Values estimated by a neural network for real and hypothetical materials (not calculations)

When rhombohedral Y₂TeSe₂ (R3̄m, #166) is calculated with ML-r²SCAN and r²SCAN+rVV10, the static dielectric constant is 14.6.

We ran ML-r²SCAN+rVV10 on the cubic platinum (100)/monoclinic tantalum trisulfide (102̄) interface (remark: this method failed a lab check) and found that its interfacial work of separation is 1.65 J/m^2.

When Ti2MnTe3Se2 (P2/m) is calculated with ML-r2SCAN, the E_form is -0.91 eV per atom.

When the (101̄7) surface plane of rhombohedral Y₅AsSe₄ (R3̄m, #166) is calculated with ML-r2SCAN, the surface formation energy is 0.72 J/m^2.

We ran ML-r²SCAN+rVV10 on Cmc21 Ca3Ti2O7(100) on F-43m VFeSb(100), fit 2 (remark: this method failed a lab check) and found that its interfacial work of separation is 1.47 J/m^2.

We ran ML-r2SCAN on rhombohedral ordered Mg₀.₅Hg₀.₅O (R3̄m, #166) and found that its mh* is 1.47 m₀.

We ran ML-HSE06 on a learned potential's paths on O migration by the vacancy mechanism in ZnIn2GeO6 (R3) (charge: -2, path: the easiest) and found that its diffusion energy barrier is 1.05 eV.

We ran ML-r²SCAN+rVV10 on triclinic C₂₄H₃₂N₁₀BaO₁₀ (P1̄, #2) and found that its electron effective mass m* is 13.0 m₀.

We ran ML-r²SCAN+rVV10 on the tetragonal Ir₃Si (101)/tetragonal barium trisulfide (001) interface (remark: this method failed a lab check) and found that its interfacial work of separation is 2.25 J/m^2.

When a-Si–C (51 at.% Si and 49 at.% C, 2.188 g/cc) is calculated with ML-r²SCAN+rVV10 (remark: a learned potential made the glass), the Young's modulus (Y) is 164 GPa.

When the (111̄) surface plane of monoclinic Cs₂K₂NaYAu₄ (C2/c, #15) is calculated with ML-RPBE, the electron work function is 2.01 eV.

When the (0001) surface plane of rhombohedral antimony triselenide (Sb₂Se₃) (R3̄m, #166) is calculated with ML-RPBE, the Ead of H using RPBE is 1.17 eV.